Rough figures, taken from calculations and perturbed at random.

Note on migration of the Ti interstitial in zinc-blende InP (F4̄3m, cubic, 2+ charge state, unpaired electrons: 2): 3D migration barrier with approximate DFT-r2SCAN is 0.84 eV.
For migration of the N interstitial in corundum Al₂O₃ (R3̄c, rhombohedral, 3+ charge state) (remark: r2SCAN's barrier changed by +0.36 eV from the smaller supercell to the larger, so it may not be converged in the cell's size), we find the approximate DFT-r2SCAN 3D migration barrier to be 2.94 eV.
Going by approximate DFT-r2SCAN, the 3D migration barrier for migration of the In interstitial in cuprite Cu₂O (Pn3̄m, cubic, 1+ charge state) should be about 0.3 eV.
With approximate DFT-r2SCAN, the 3D migration barrier for migration of the Zr interstitial in zinc-blende ZnSe (F4̄3m, cubic, 2+ charge state, unpaired electrons: 2) (remark: The search reached its limit of time before it had tried every likely hop, so a lower path is likelier than usual; If the spin changes on the way, to 0 unpaired electrons, the barrier in r2SCAN could be as low as 0.74 eV; If the spin changes on the way, to 0 unpaired electrons, the barrier in HSE06 could be as low as 0.90 eV) is 1.36 eV.
Approximate DFT-r2SCAN migration barrier along [0 1 0] for migration of the Be interstitial in θ-Al₂O₃ (C2/m, monoclinic, 2+ charge state): 1.4 eV.
For the 3D migration barrier for migration of the C interstitial in zinc-blende ZnSe (F4̄3m, cubic, neutral charge state, unpaired electrons: 2) (remark: If the spin changes on the way, to 0 unpaired electrons, the barrier in r2SCAN could be as low as 0.99 eV; If the spin changes on the way, to 0 unpaired electrons, the barrier in HSE06 could be as low as 0.88 eV; In r2SCAN, in the smaller cell, this record's own spin lies at only 0.86 eV at the highest saddle of the path with 0 unpaired electrons), the approximate DFT-r2SCAN value is 1.98 eV.
Method: approximate DFT-r2SCAN; property: 3D migration barrier; structure: migration of the Sb interstitial in zinc-blende ZnS (F4̄3m, cubic, 1- charge state) (remark: In r2SCAN a form with the displaced host atom further from the guest, or the host further rearranged, lies up to 0.2 eV below the lowest compact form); value: about 0.2 eV.
For migration of the Fe interstitial in α-quartz SiO₂ (P3₂21, trigonal, 2+ charge state, unpaired electrons: 4), the migration barrier along [0 0 1] at the approximate DFT-HSE06 level of theory is 0.22 eV.
Approximate DFT-HSE06 3D migration barrier for the O–vacancy pair moving on the C sublattice in 3C-SiC (F4̄3m, cubic, 2+ charge state): 5.3 eV.
The entry for migration of the In interstitial in wurtzite ZnO (P6₃mc, hexagonal, 3+ charge state) (remark: r2SCAN's barrier changed by +0.34 eV from the smaller supercell to the larger, so it may not be converged in the cell's size) records the approximate DFT-r2SCAN barrier to migration along the (0 0 1) plane as 1.29 eV.
Approximate DFT-HSE06 | migration of the Al interstitial in bixbyite In₂O₃ (Ia3̄, cubic, 3+ charge state) | 3D migration barrier | 1.9 eV
Question: For Co migration by the interstitial mechanism in GeO2 (P42/mnm, rutile, charge +2, unpaired electrons: 1) (remark: By the program's test, r2SCAN's top is a crossing of two electronic states, and not a smooth saddle; If the spin changes on the way, to 3 unpaired electrons, the barrier in r2SCAN could be as low as 0.66 eV; If the spin changes on the way, to 3 unpaired electrons, the barrier in HSE06 could be as low as 0.41 eV), what is the migration barrier along [0 0 1] in approximate DFT-r2SCAN? Answer: 1.9 eV.
Method: approximate DFT-r2SCAN; property: 3D migration barrier; structure: Cr migration by the interstitial mechanism in ZnSe (F-43m, zinc-blende, charge +2, unpaired electrons: 4); value: 0.27 eV.
Q: What is the approximate DFT-r2SCAN 3D migration barrier for the S–vacancy pair moving on the P sublattice in zinc-blende GaP (F4̄3m, cubic, 2+ charge state) (remark: The guest and the vacancy have formal charges of one sign, so they may repel, and be kept together only by the definition)? A: 2.76 eV.
In this work, the 3D migration barrier for migration of the H interstitial in zircon-type HfSiO₄ (I4₁/amd, tetragonal, 1- charge state) at the approximate DFT-r2SCAN level is about 0.09 eV.
The approximate DFT-r2SCAN prediction for the migration barrier along [0 0 1] of migration of the Cl interstitial in orthorhombic Si₂N₂O (Cmc2₁, orthorhombic, 1- charge state) is about 1.08 eV.
Result for the P–vacancy pair moving on the N sublattice in wurtzite AlN (P6₃mc, hexagonal, 1+ charge state), approximate DFT-HSE06 level, barrier to migration along the (0 0 1) plane: 5.2 eV.
What does approximate DFT-r2SCAN give for the 3D migration barrier of W migration by the interstitial mechanism in Si (Fd-3m, diamond-cubic, charge +1, unpaired electrons: 1) (remark: If the spin changes on the way, to 3 unpaired electrons, the barrier in r2SCAN could be as low as 2.05 eV; If the spin changes on the way, to 3 unpaired electrons, the barrier in HSE06 could be as low as 1.92 eV)? 2.04 eV.
